W host with La solute at T = 500 K
functional: ML-r²SCAN
free energy of segregation to grain boundaries: -2.69 eV

Mo host with Ni solute at T = 400 K
functional: ML-r²SCAN
free energy of segregation to grain boundaries: -1.24 eV

Pd host with Ir solute at T = 550 K
functional: ML-r²SCAN
free energy of segregation to grain boundaries: -0.14 eV

Cu host with Br solute at T = 600 K
functional: ML-r²SCAN
free energy of segregation to grain boundaries: -1.13 eV

Mo host with Br solute at T = 800 K
functional: ML-r²SCAN
free energy of segregation to grain boundaries: -1.71 eV

Mn in Al at 650 K
functional: ML-r²SCAN
free energy of segregation to grain boundaries: -0.09 eV

F in Ti at 450 K
functional: ML-r²SCAN
free energy of segregation to grain boundaries: -0.21 eV

Au host with Sb solute at T = 850 K
functional: ML-r²SCAN
free energy of segregation to grain boundaries: -0.33 eV

Si in Ni at 600 K
functional: ML-r²SCAN
free energy of segregation to grain boundaries: -0.40 eV

Ag host with H solute at T = 550 K
functional: ML-r²SCAN
free energy of segregation to grain boundaries: 0.00 eV

Cu host with Mn solute at T = 450 K
functional: ML-r²SCAN
free energy of segregation to grain boundaries: -0.24 eV

O in hcp Co at 750 K
functional: ML-r²SCAN
free energy of segregation to grain boundaries: -0.87 eV

Ag host with Ba solute at T = 600 K
functional: ML-r²SCAN
free energy of segregation to grain boundaries: -1.36 eV

Al host with Hf solute at T = 400 K
functional: ML-r²SCAN
free energy of segregation to grain boundaries: -0.35 eV

Pt host with Ba solute at T = 500 K
functional: ML-r²SCAN
free energy of segregation to grain boundaries: -1.99 eV

Ni host with Zn solute at T = 550 K
functional: ML-r²SCAN
free energy of segregation to grain boundaries: -0.17 eV

Cu host with Ti solute at T = 850 K
functional: ML-r²SCAN
free energy of segregation to grain boundaries: -0.42 eV

Mn in Ag at 550 K
functional: ML-r²SCAN
free energy of segregation to grain boundaries: -0.01 eV

Al host with O solute at T = 700 K
functional: ML-r²SCAN
free energy of segregation to grain boundaries: -0.31 eV

Cr in Mo at 700 K
functional: ML-r²SCAN
free energy of segregation to grain boundaries: -0.39 eV

Al host with Ru solute at T = 800 K
functional: ML-r²SCAN
free energy of segregation to grain boundaries: -0.47 eV

Ti host with S solute at T = 550 K
functional: ML-r²SCAN
free energy of segregation to grain boundaries: -0.50 eV

Mo host with Sn solute at T = 600 K
functional: ML-r²SCAN
free energy of segregation to grain boundaries: -0.92 eV

B in Al at 850 K
functional: ML-r²SCAN
free energy of segregation to grain boundaries: -0.76 eV

Cu host with Li solute at T = 450 K
functional: ML-r²SCAN
free energy of segregation to grain boundaries: -0.26 eV

Ru host with Au solute at T = 800 K
functional: ML-r²SCAN
free energy of segregation to grain boundaries: -0.69 eV

Mo host with La solute at T = 600 K
functional: ML-r²SCAN
free energy of segregation to grain boundaries: -2.16 eV

Fe in Ir at 650 K
functional: ML-r²SCAN
free energy of segregation to grain boundaries: -0.16 eV

Co host with Bi solute at T = 750 K
functional: ML-r²SCAN
free energy of segregation to grain boundaries: -1.05 eV

Ti host with Ir solute at T = 750 K
functional: ML-r²SCAN
free energy of segregation to grain boundaries: -0.53 eV

Au host with O solute at T = 600 K
functional: ML-r²SCAN
free energy of segregation to grain boundaries: -0.37 eV

S in Rh at 800 K
functional: ML-r²SCAN
free energy of segregation to grain boundaries: -1.53 eV